Calculated results with some random noise added

crystal	space group	system	theory	remark	result
cubic Y2O3	Ia-3	nitrogen–silicon defect pair (N_O–Si_Y)	approximate HSE06	-	transition level ε(3+/2+) measured from the VBM 2.01 eV
diamond cubic Si	Fd-3m	carbon–nitrogen defect pair (C_Si–N_Si)	approximate HSE06	-	pair binding energy for (C_Si–N_Si) (q = 0) from C_Si (q = 0) + N_Si (q = 0) (energy released on pairing) 0.61 eV
diamond (C)	-	nitrogen–hydrogen defect pair (N_C–H_i)	approximate HSE06	-	transition level ε(1+/0) measured from the VBM 1.12 eV
monoclinic Ga2O3	-	carbon–hydrogen defect pair (C_O–H_i)	approximate HSE06	-	pair binding energy for neutral pair from neutral constituents (energy released on pairing) 1.29 eV
zinc-blende GaP	F-43m	Mg on Ga's site next to a vacancy of P	approximate HSE06	v_P can rearrange into a lower defect	pair binding energy for E_F = E_v + E_g/2 (energy released on pairing) 0.96 eV
alpha-Al2O3	-	carbon–germanium defect pair (C_O–Ge_Al)	approximate HSE06	C_O–Ge_Al(+5) may not be converged; C_O(+4) may not be converged	pair binding energy for (C_O–Ge_Al) (q = +5) from C_O (q = +4) + Ge_Al (q = +1) (energy released on pairing) -1.43 eV
baddeleyite-type HfO2	-	barium–carbon defect pair (Ba_Hf–C_O)	approximate HSE06	the host may rearrange around Ba_Hf–C_O(+4); Ba_Hf–C_O(+4) may not be converged; the host may rearrange around C_O(+6); C_O(+6) may not be converged	pair binding energy for (Ba_Hf–C_O) (q = +4) from Ba_Hf (q = -2) + C_O (q = +6) (energy released on pairing) 4.45 eV
4H-SiC	P63mc	Ge on Si's site next to O on C's site	approximate HSE06	-	pair binding energy for neutral pair from neutral constituents (energy released on pairing) 0.25 eV
HfZrO4	Pc	Ga on Hf's site next to Si on Hf's site, an ordered alloy	approximate HSE06	-	pair binding energy for (Ga_Hf–Si_Hf) (q = -1) from Ga_Hf (q = -1) + Si_Hf (q = 0) (energy released on pairing) 0.2 eV
fcc Ir	Fm-3m	iridium-vacancy-assisted migration of iridium-site palladium	approximate r2SCAN	-	3D migration barrier 2.98 eV
wurtzite AlN	P63mc	C on N's site	approximate HSE06	C_N(+4) may not be converged	transition level ε(4+/1+) measured from the VBM 0.46 eV
fcc Ni	Fm-3m	nickel-vacancy-assisted migration of nickel-site tin	approximate r2SCAN	-	3D migration barrier 1.46 eV